{"formula": "Al₀.₁₂₅Ga₀.₈₇₅As₀.₅₆₂₅P₀.₄₃₇₅/MgS heterostructure, strained to GaAs (001)", "xc": "ML-HSE06+SOC", "remark": "this method failed a lab check", "electron barrier from the first layer into the second [eV]": 0.22}
{"formula": "HgZnTe2", "sg": "P3221", "xc": "ML-HSE06+D3", "estimated band gap [eV]": 1.38}
{"formula": "triclinic Mg₆ZnCd₂Se₉", "sg": "P-1, no. 2", "xc": "ML-r2SCAN+rVV10", "formation energy [eV/atom]": -1.20}
{"formula": "rhombohedral Sr (strontium)", "sg": "R-3m, no. 166", "case": "(02-21) slab", "xc": "ML-r2SCAN", "work function [eV]": 2.57}
{"formula": "non-crystalline TaGeSe (atomic ratio Ta:Ge:Se = 28:37:35)", "xc": "ML-r2SCAN+rVV10", "remark": "a learned potential made the glass", "density [g/cm³]": 7.82}
{"formula": "monoclinic Ag₇Fe₈O₂₄", "sg": "Pm, no. 6", "case": "V_O (q = 0) center, at the O-rich extreme", "xc": "ML-r2SCAN", "formation energy [eV]": 0.23}
{"formula": "amorphous Si64K18Sn11Zr7 oxide", "xc": "ML-r2SCAN with HSE06's shift", "remark": "a learned potential made the glass; this method failed a lab check", "estimated Tauc gap [eV]": 5.30}
{"formula": "orthorhombic LiCaC₂", "sg": "Pnma, no. 62", "xc": "ML-r2SCAN", "shear modulus [GPa]": 39.4}
{"formula": "Zr4F9", "sg": "I4/mmm", "xc": "ML-r2SCAN", "bulk modulus [GPa]": 87}
{"formula": "monoclinic Hf₂Ta₄Co₃Ni₃Mo₂", "sg": "C2/m, no. 12", "xc": "ML-PBEsol", "bulk modulus [GPa]": 224}
{"formula": "BaNi5Ge2", "sg": "Immm", "case": "(121) surface", "xc": "ML-r2SCAN", "surface energy [J/m2]": 1.05}
{"formula": "orthorhombic Zr₉CoAg₆O₂₈", "sg": "Cmcm, no. 63", "case": "(010) slab, from the bulk band edges", "xc": "ML-r2SCAN", "ionization energy [eV]": 6.69}
{"formula": "non-crystalline Al₂₆.₇Zr₆.₆B₅.₄O₆₁.₃", "xc": "ML-r2SCAN", "remark": "a learned potential made the glass", "static dielectric constant": 10.1}
{"formula": "tetragonal ordered Mg₀.₅Cd₀.₅BeTe₂", "sg": "I-4, no. 82", "xc": "ML-r2SCAN", "estimated band gap [eV]": 2.46}
{"formula": "rhombohedral ordered MgGeAs₀.₅P₁.₅", "sg": "R3, no. 146", "xc": "ML-r2SCAN+rVV10", "mean electron effective mass [m_e]": 0.41}
{"formula": "orthorhombic NbNi₂Sb₄", "sg": "Fddd, no. 70", "xc": "ML-r2SCAN", "mean linear thermal expansion at 300 K [ppm/K]": 11.5}